1. amorphous Sn61Ge27Zr12 oxide: ML-r2SCAN with HSE06's shift (remark: a learned potential made the glass; this method failed a lab check) estimated Tauc gap 2.95 eV
2. orthorhombic HfCa2O4 [Pbam], (010) facet: ML-r²SCAN ionization potential 4.95 eV